Rough figures, taken from calculations and perturbed at random.

Approximate PBE0 predicts the (+1/0) level relative to the valence band maximum for a defect pair of a Zn substitutional on Ga and a Li substitutional on Ga in monoclinic gallium(III) oxide (remark: the host may rearrange around Li_Ga–Zn_Ga(+1)) to be 1.85 eV.
For the (0/−1) level relative to the valence band maximum of a defect pair of a vacant O site and a N substitutional on O in cubic yttria (Ia-3), approximate PBE0 yields 5.4 eV.
Going by approximate PBE0, the (+1/0) level relative to the valence band maximum for a defect pair of a W substitutional on Hf and a La substitutional on Hf in ordered Hf0.5Zr0.5O2 (Pc, compositionally ordered alloy) should be 3.64 eV.
The (+4/+2) level relative to the valence band maximum that approximate r2SCAN assigns to Ba on Hf's site next to S on O's site in monoclinic HfO2 (P21/c) (remark: Ba_Hf–S_O(+4) may not be converged) is about 0.83 eV.
The (0/−2) level relative to the valence band maximum that approximate HSE06 assigns to a defect pair of a Si substitutional on La and a Hf substitutional on La in hexagonal lanthana (P-3m1) (remark: the host may rearrange around Hf_La–Si_La(0); Hf_La–Si_La(-2) has rearranged away from the named sites; the host may rearrange around Hf_La–Si_La(-2)) is 4.6 eV.
The short answer is that the approximate r2SCAN (+2/0) level relative to the valence band maximum for a defect pair of a P substitutional on Si and a F substitutional on O in hafnium orthosilicate (I4_1/amd) is 3.4 eV.
Here the (+3/+2) level relative to the valence band maximum for a defect pair of a N substitutional on O and a Cu substitutional on Zn in wurtzite zinc(II) oxide (P6_3mc) is given by approximate HSE06 as about 0.87 eV.
Method: approximate HSE06; property: (−1/−2) level relative to the valence band maximum; structure: Sc on Si's site next to interstitial C in 4H-SiC (P63mc); value: about 2.9 eV.
In approximate r2SCAN, the (+1/0) level relative to the valence band maximum associated with a defect pair of a vacant O site and a F substitutional on O in theta-aluminum oxide is about 4.41 eV.
Using approximate r2SCAN, we find that the (0/−1) level relative to the valence band maximum for a defect pair of a vacant B site and a Mg substitutional on B in cubic boron nitride (remark: Mg_B–v_B(0) can rearrange into a lower defect; Mg_B–v_B can rearrange into a lower defect) is about 1.12 eV.
